* Al3C5O12 [I212121], at 300 K: ML-r²SCAN isochoric heat capacity Cv 2.19 MJ/(m³ K)
* Ca4HgTe5 [#166], 300 K: ML-r2SCAN+rVV10 isochoric heat capacity Cv 1.25 MJ/(m³ K)
* SSeF [P-1], at 300 K: ML-r2SCAN+rVV10 isochoric heat capacity Cv 1.80 MJ/(m³ K)
* BaSi2B2O8 [Pnma], at 300 K: ML-r²SCAN isochoric heat capacity Cv 2.07 MJ/(m³ K)
* TaNiGa [F-43m], at 300 K: ML-r²SCAN isochoric heat capacity Cv 2.49 MJ/(m³ K)
* CaAsF5 [I4/m], at 300 K: ML-r²SCAN isochoric heat capacity Cv 2.36 MJ/(m³ K)
* LuF3 (lutetium fluoride) [#62], 300 K: ML-r²SCAN isochoric heat capacity Cv 3.01 MJ/(m³ K)
* Ba2InAlSe5 [Cmc21], at 300 K: ML-r2SCAN+rVV10 isochoric heat capacity Cv 1.40 MJ/(m³ K)
* Fe2O(ZnO4) [#15], 300 K: ML-r2SCAN+U isochoric heat capacity Cv 3.06 MJ/(m³ K)
* Tl2Hg2PtI3Br5 [#123], 300 K: ML-r2SCAN+rVV10 isochoric heat capacity Cv 1.19 MJ/(m³ K)
* SrPd(BO3)2 [R-3], at 300 K: ML-r2SCAN+U isochoric heat capacity Cv 2.30 MJ/(m³ K)
* K6Si2Ge7Sb6P6 [#2], 300 K: ML-r2SCAN+rVV10 isochoric heat capacity Cv 1.35 MJ/(m³ K)
* Na3Ta3O6(BO3)2 [#189], 300 K: ML-r²SCAN isochoric heat capacity Cv 2.51 MJ/(m³ K)
* LaAlPtS2O3 [P-1], at 300 K: ML-r²SCAN isochoric heat capacity Cv 2.13 MJ/(m³ K)
* Y3Au3Sb4 [#220], 300 K: ML-r²SCAN isochoric heat capacity Cv 1.66 MJ/(m³ K)
* Na2Sr4Fe3CuF21 [#9], 300 K: ML-r2SCAN+U isochoric heat capacity Cv 2.63 MJ/(m³ K)
* Ca3Cu2S4Br2 [#139], 300 K: ML-r2SCAN+rVV10 isochoric heat capacity Cv 1.81 MJ/(m³ K)
* Sr2Ga2Te5 [#58], 300 K: ML-r2SCAN+rVV10 isochoric heat capacity Cv 1.20 MJ/(m³ K)
* Sc4N2Te3 [#12], 300 K: ML-r²SCAN isochoric heat capacity Cv 1.63 MJ/(m³ K)
* Sr5MnSi3S13 [#173], 300 K: ML-r2SCAN+rVV10 isochoric heat capacity Cv 1.60 MJ/(m³ K)
* SrPb2S3 [#71], 300 K: ML-r2SCAN+rVV10 isochoric heat capacity Cv 1.47 MJ/(m³ K)
* Cu2NiGeO5 [#12], 300 K: ML-r2SCAN+U isochoric heat capacity Cv 2.87 MJ/(m³ K)
* K3NaAl12As8S8 [P-1], at 300 K: ML-r²SCAN isochoric heat capacity Cv 1.50 MJ/(m³ K)
* K2O (potassium oxide) [#225], 300 K: ML-r2SCAN+rVV10 isochoric heat capacity Cv 1.85 MJ/(m³ K)
* ordered CdGeAs0.5P1.5 [#5], 300 K: ML-r²SCAN isochoric heat capacity Cv 1.62 MJ/(m³ K)
* Ca8TaVCr2O16 [C2/m], at 300 K: ML-r2SCAN+U isochoric heat capacity Cv 2.68 MJ/(m³ K)
* β-Zr2N2S, 300 K: ML-r²SCAN isochoric heat capacity Cv 2.18 MJ/(m³ K)
* AuGeSb [#5], 300 K: ML-r²SCAN isochoric heat capacity Cv 1.61 MJ/(m³ K)
* NdSbO4 (neodymium orthoantimonate) [#15], 300 K: ML-r²SCAN isochoric heat capacity Cv 2.38 MJ/(m³ K)
* Ni2Si3O8 [#15], 300 K: ML-r2SCAN+U isochoric heat capacity Cv 2.39 MJ/(m³ K)
* Ca2Ag2ZrSe5 [#12], 300 K: ML-r²SCAN isochoric heat capacity Cv 1.68 MJ/(m³ K)
* CaSrMgAsP [Cmc21], at 300 K: ML-r2SCAN+rVV10 isochoric heat capacity Cv 1.50 MJ/(m³ K)